{"compound": "As₃GaSe₆", "space_group": "R3m, No. 160", "method": "ML-r²SCAN and r²SCAN+rVV10", "static εr": 92}
{"compound": "zirconium calcium oxide glass (Ca/(Zr+Ca) = 0.33)", "method": "ML-r²SCAN with HSE06's shift", "remark": "a learned potential made the glass; this method failed a lab check", "predicted Tauc band gap [eV]": 5.26}
{"compound": "ML MoTe₂/Zn (10-10) interface", "method": "ML-r²SCAN+rVV10 with HSE06 band edges", "remark": "this method failed a lab check", "n-SBH [eV]": 0.61}
{"compound": "InAlP₂", "space_group": "P-4m2, No. 115", "system": "interstitial In (Inᵢ) diffusion, ion charge: 3, path: the easiest", "method": "ML-HSE06 on a learned potential's paths", "diffusion barrier [eV]": 0.99}
{"compound": "Ag4Ir4Sn", "space_group": "P-3m1", "method": "ML-r²SCAN+rVV10", "enthalpy of formation [eV atom⁻¹]": 0.06}
{"compound": "Si/Si0.8125Ge0.1875 on Si0.34375Ge0.65625(001)", "method": "ML-HSE06+SOC", "remark": "this method failed a lab check", "ΔEv (Si relative to Si₀.₈₁₂₅Ge₀.₁₈₇₅) [eV]": -0.09}
{"compound": "(110) GeSe₂ surface", "space_group": "Ibam, No. 72", "method": "ML-r2SCAN", "IP [eV]": 6.05}
{"compound": "ZrSF₂", "space_group": "Pmma, No. 51", "system": "S-on-F antisite defect", "method": "ML-HSE06", "remark": "further charges may be stable", "acceptor level (−/0) above Ev [eV]": 1.06}
{"compound": "Zr₂NiPd", "space_group": "Amm2, No. 38", "method": "ML-r2SCAN", "plasma energy ħω_p [eV]": 3.58}
{"compound": "amorphous Te56Ti37Zr7 oxide", "method": "ML-r²SCAN+rVV10", "remark": "a learned potential made the glass", "formation energy per atom (E_form) [eV atom⁻¹]": -2.06}
{"compound": "Al₃O₃P", "space_group": "Pnma, No. 62", "method": "ML-r2SCAN", "hole effective mass mp* [m₀]": 1.14}
{"compound": "KRb₇Li₈Sn₈As₁₆", "space_group": "Cc, No. 9", "system": "temperature: 300", "method": "ML-r²SCAN+rVV10", "average lattice thermal conductivity κL at 300 K without isotope scattering (Boltzmann transport equation, r2SCAN) [W m-1 K-1]": 0.55}
{"compound": "Ta8CuSe2", "space_group": "P-4m2", "system": "neutral Ta vacancy, Ta-rich", "method": "ML-r²SCAN+rVV10", "E_form [eV]": 1.85}
{"compound": "TaCo2", "space_group": "P-3c1", "method": "ML-r2SCAN", "predicted band-gap energy [eV]": 0.00}
{"compound": "(110) Fr₂PbO₂ surface", "space_group": "P-1, No. 2", "system": "from the bulk band edges", "method": "ML-HSE06", "IP [eV]": 3.31}
{"compound": "amorphous Sb12Ga10Ge7Se71", "method": "ML-r²SCAN+D3", "remark": "a learned potential made the glass", "predicted E_gap (excl. tail states) [eV]": 1.38}
{"compound": "amorphous As23Sb19Ge7Se31Te20", "method": "ML-r²SCAN+D3", "remark": "a learned potential made the glass", "predicted E_gap (excl. tail states) [eV]": 1.30}
{"compound": "KCaMn₃Hg₃F₁₅", "space_group": "I4₁md, No. 109", "method": "ML-r2SCAN", "predicted band-gap energy [eV]": 0.33}
{"compound": "C-terminated MoC (0001) covered by CuZn (110)", "method": "ML-r²SCAN+rVV10", "remark": "this method failed a lab check", "interface separation energy [J m⁻²]": 4.30}
{"compound": "Sc₃ThSe₅N", "space_group": "P-3m1, No. 164", "method": "ML-HSE06", "static εr": 21.0}
{"compound": "amorphous Y49B37Zr14", "method": "ML-r2SCAN", "remark": "a learned potential made the glass; the modulus is about 15% above a fully relaxed glass's", "Young's modulus [GPa]": 64}
{"compound": "Sc₂SeS₂", "space_group": "Immm, No. 71", "system": "F substituting for S", "method": "ML-HSE06", "remark": "further charges may be stable", "donor level (0/+) above Ev [eV]": 2.12}
{"compound": "(11-20) CsCdBi surface", "space_group": "P-6m2, No. 187", "method": "ML-RPBE", "surface formation energy [J m⁻²]": 0.12}
{"compound": "Yb2Cu2O5", "space_group": "Pna21", "method": "ML-r2SCAN", "hole effective mass mp* [m₀]": 7.7}
{"compound": "Rh(001) on K-ended KMgF3(001) (cubic perovskite structure)", "method": "ML-r²SCAN+rVV10 with HSE06 band edges", "n-SBH [eV]": 5.71}
{"compound": "Ti", "space_group": "P6₃/mmc, No. 194", "system": "Al as a dilute alloying solute", "method": "ML-r2SCAN", "heat of solution with respect to the pure elemental solute [eV]": -1.01}
{"compound": "monolayer SnS on Ru(0001)", "method": "ML-r²SCAN+rVV10 with HSE06 band edges", "remark": "this method failed a lab check", "n-SBH [eV]": 0.82}
{"compound": "(110) Sr₂TiO₄ surface", "space_group": "I4/mmm, No. 139", "system": "from the bulk band edges", "method": "ML-HSE06", "IP [eV]": 6.58}
{"compound": "Ce3Ta2V7O18", "space_group": "P2/m", "method": "ML-r²SCAN+U and HSE06", "static εr": 18.1}
{"compound": "CsRbSb₂Se₄", "space_group": "C2, No. 5", "method": "ML-r²SCAN+rVV10", "K0 [GPa]": 13.8}
{"compound": "Li₂AgAu", "space_group": "F-43m, No. 216", "method": "ML-r2SCAN", "room-temperature resistivity [μΩ·cm]": 7.4}
{"compound": "P63/mmc Ti(0001) on Fm-3m Na2S(110), fit 2", "method": "ML-r²SCAN+rVV10 with HSE06 band edges", "remark": "this method failed a lab check", "n-SBH [eV]": 0.06}